ML-r²SCAN predicts that orthorhombic Ag6V6AlTi2S18 (Amm2, No. 38) has a formation energy of -0.96 eV/atom. ML-HSE06 + spin-orbit coupling predicts that the GaAs0.25P0.75–GaP heterointerface, strained to GaAs (001) (remark: this method failed a lab check) has an electron barrier from the first layer into the second of -0.12 eV. ML-r²SCAN predicts that monoclinic CoMnSi2 (P2_1/m, No. 11) has a formation energy of -0.30 eV/atom. ML-r2SCAN+rVV10 predicts that trigonal Ga2InLi2Ge2As (P3m1, No. 156) has an estimated band gap of 0.23 eV. ML-HSE predicts that the (001) surface of MnPO3F (C2/m) (from the bulk band edges) has an ionization potential of 8.15 eV. ML-HSE06 + spin-orbit coupling predicts that the Al0.3125Ga0.6875As0.25Sb0.75–In0.0625Al0.9375As0.1875Sb0.8125 heterointerface, strained to GaSb (001) (remark: this method failed a lab check) has an electron barrier from the first layer into the second of 0.39 eV. ML-r2SCAN+rVV10 predicts that NaCl (100) grown on Si (100), coincidence cell 4 (remark: this method failed a lab check) has a work of separation of 0.28 J/m². ML-r²SCAN gives the CdS (0001)–OsB2 interface an interface energy of 1.59 J/m². ML-r2SCAN0 predicts that Ba3TiO5 (I4/mcm) has an electronic permittivity of 3.49. ML-r²SCAN gives Zr in Ru at 900 K a free energy of segregation to grain boundaries of -0.60 eV. ML-r2SCAN+rVV10 with HSE06 band edges gives K2Se (110) on top of SrBr2 (001) a valence offset (film less substrate) of 1.73 eV. ML-r2SCAN+rVV10 predicts that ML ZrSe2 in contact with Rh (111) has a unrelaxed work of separation of 1.57 J/m².